Surrogate-model predictions

hexagonal boron nitride, lanthanum dopant on a boron site complexed with a nitrogen monovacancy | surrogate HSE06 (remark: shallow levels aren't counted) | trap level Et − Ev (+/0): 2.97 eV
wurtzite aluminium nitride, interstitial hydrogen atom complexed with interstitial nitrogen | surrogate HSE06 (remark: shallow levels aren't counted) | trap level Et − Ev (+/0): 1.4 eV
wurtzite zinc monoxide (space group No. 186), silver dopant on a zinc site complexed with a germanium dopant on a zinc site | ML-HSE06 (remark: shallow levels aren't counted) | trap level Et − Ev (2+/+): 0.35 eV
fluorite calcium difluoride, phosphorus dopant on a calcium site complexed with a calcium monovacancy | estimated HSE06 (remark: shallow levels aren't counted) | trap level Et − Ev (3+/2+): 0.72 eV
diamond-cubic germanium, platinum substitutional complexed with an antimony substitutional | ML-estimated HSE06 | binding energy for neutral defects (positive = bound): 0.79 eV
sinoite (disilicon dinitride oxide), magnesium dopant on a silicon site complexed with a selenium dopant on an oxygen site | surrogate HSE06 (remark: shallow levels aren't counted) | trap level Et − Ev (-/2-): 3.43 eV
β-Si3N4 (space group P63/m), Al on Si's site next to La on Si's site | ML-estimated HSE06 (remark: shallow levels aren't counted) | trap level Et − Ev (0/-): 1.12 eV
anatase titanium(IV) oxide (space group No. 141), tantalum dopant on a titanium site complexed with an interstitial iron atom | ML-HSE06 | binding energy for EF = Ev + Eg/2 (positive = bound): -0.21 eV
beta-gallium sesquioxide, iron dopant on a gallium site complexed with an interstitial iron atom | ML-estimated HSE06 | binding energy for Fe_Ga⁰ + Fe_i⁺ -> (Fe_Ga–Fe_i)⁺ (positive = bound): 0.26 eV
α-quartz silicon(IV) oxide, fluorine dopant on an oxygen site complexed with an interstitial copper atom | estimated HSE06 (remark: shallow levels aren't counted) | trap depth Ec − Et (0/2-): 0.66 eV
zinc-blende gallium monophosphide (space group No. 216), Sn_i diffusion, charge state 0 | estimated r2SCAN | migration barrier: 0.89 eV
alpha-gallium mononitride, phosphorus dopant on a nitrogen site complexed with a tantalum dopant on a gallium site | estimated HSE06 (remark: shallow levels aren't counted) | trap level Et − Ev (+/0): 2.83 eV
rutile tin(IV) oxide, gallium dopant on a tin site complexed with a lanthanum dopant on a tin site | ML-predicted HSE06 (remark: shallow levels aren't counted) | trap level Et − Ev (-/2-): 1.61 eV
A-type lanthanum sesquioxide, hafnium dopant on a lanthanum site complexed with a lutetium dopant on a lanthanum site | ML-predicted HSE06 | binding energy for n-type limit, EF = Ec (positive = bound): 0.06 eV
θ-aluminum(III) oxide (space group No. 12), Fe_i diffusion, charge state +2 | surrogate r2SCAN | migration barrier: 0.58 eV
ferroelectric orthorhombic hafnium(IV) oxide, beryllium dopant on a hafnium site complexed with an yttrium dopant on a hafnium site | ML-estimated HSE06 | binding energy for Be_Hf²⁻ + Y_Hf⁻ -> (Be_Hf–Y_Hf)³⁻ (positive = bound): -0.04 eV
zinc-blende gallium(III) antimonide (space group No. 216), germanium dopant on a gallium site complexed with an interstitial hydrogen atom | ML-HSE06 (remark: shallow levels aren't counted) | trap level Et − Ev (2+/0): 0.08 eV
m-zirconium(IV) oxide, lanthanum dopant on a zirconium site complexed with a tungsten dopant on a zirconium site | ML-HSE06 (remark: shallow levels aren't counted) | trap level Et − Ev (-/2-): 4.96 eV
4H-carborundum (space group No. 186), Co_i diffusion, charge state 0 | ML-HSE06 | migration barrier: 1.56 eV
orthorhombic yttrium(III) fluoride (space group No. 62), Cr_i diffusion, charge state +3 | ML-predicted r2SCAN | migration barrier: 1.88 eV
diamond-cubic elemental silicon (space group No. 227), Sc_i diffusion, charge state +3 | ML-HSE06 | migration barrier: 1.42 eV
zinc-blende ZnSe (space group No. 216), Ge_i diffusion, charge state 0 | ML-r2SCAN | migration barrier: 0.65 eV
zinc-blende indium monophosphide (space group No. 216), Mo_i diffusion, charge state +1 | ML-estimated HSE06 | migration barrier: 1.1 eV
LiTaO3 (space group R3c), Fe migration by the interstitial mechanism, rhombohedral, charge 0 | ML-estimated HSE06 | migration barrier: 0.84 eV
fcc elemental rhodium (space group No. 225), rhodium-vacancy-assisted migration of rhodium-site phosphorus | estimated r2SCAN | migration barrier: 1.19 eV
cubic diamond (carbon), silicon substitutional complexed with an interstitial vanadium atom | ML-estimated HSE06 (remark: shallow levels aren't counted) | trap depth Ec − Et (0/-): 0.93 eV
α-quartz germanium(IV) oxide (space group No. 152), yttrium dopant on a germanium site complexed with an interstitial carbon atom | ML-estimated HSE06 | binding energy for neutral defects (positive = bound): 3.34 eV
hafnon (hafnium(IV) silicate), fluorine dopant on an oxygen site complexed with an interstitial iron atom | ML-HSE06 | binding energy for neutral defects (positive = bound): 1.08 eV
bixbyite diindium trioxide (space group No. 206), Ru_i diffusion, charge state +1 | estimated HSE06 | migration barrier: 1.63 eV
rhombohedral lanthanum aluminium oxide, carbon dopant on an oxygen site complexed with a manganese dopant on an aluminum site | estimated HSE06 (remark: shallow levels aren't counted) | trap depth Ec − Et (-/2-): 1.86 eV
zircon-type ZrSiO4 (space group No. 141), Re_i diffusion, charge state +2 | ML-estimated r2SCAN | migration barrier: 1.19 eV
ordered Hf0.5Zr0.5O2 (space group No. 7), sulfur dopant on an oxygen site complexed with interstitial oxygen, chemically ordered alloy | surrogate HSE06 (remark: shallow levels aren't counted) | trap level Et − Ev (0/2-): 2.88 eV